Predictions of a model fitted to DFT for possibly hypothetical materials.

At the ML-r²SCAN+rVV10 level, a Tl₂PdBr₂Cl₂(303̄1) slab in P6̄m2 shows an ionization potential (IP) of 5.96 eV.
At the ML-r²SCAN with HSE06 band edges level, As on Si's site in Cu2BeSiS4 in I-42m (remark: further charges may be stable) shows a (+1/0) CTL above the VBM of 1.00 eV.
At the ML-r2SCAN level, Tm₆HfAl₄Ga₂Pd in P4mm shows an elastic shear modulus of 45.8 GPa.
At the ML-r²SCAN+rVV10 level, the CuAu (101)/TiB (210) (FeB structure) interface (remark: this method failed a lab check) shows a W_sep of 3.23 J m-2.